an ML model of a dielectric-dependent hybrid + SOC gives a Ba0.5Pb0.5HfO3/strontium zirconate heterostructure grown on AgTa0.25Nb0.75O3(001) (remark: this method failed a lab check) a CBO (SrZrO3 − Ba0.5Pb0.5HfO3) of 0.99 eV. an ML model of a dielectric-dependent hybrid + SOC gives an Y0.5Bi0.5ScO3/potassium niobate heterostructure grown on KTaO3(001) (remark: this method failed a lab check) a CBO (KNbO3 − Y0.5Bi0.5ScO3) of -2.08 eV. an ML model of a dielectric-dependent hybrid + SOC predicts that a strontium hafnate/Sr0.5Pb0.5TiO3 heterostructure grown on Ba0.5Pb0.5TiO3(001) (remark: this method failed a lab check) has a CBO (Sr0.5Pb0.5TiO3 − SrHfO3) of -2.29 eV. an ML model of a dielectric-dependent hybrid + SOC gives a β-(Al0.75In0.25)2O3/β-AlGaO3 heterostructure grown on β-Al1.25In0.5Ga0.25O3(001) (remark: this method failed a lab check) a CBO (β-AlGaO3 − β-Al1.5In0.5O3) of 0.06 eV.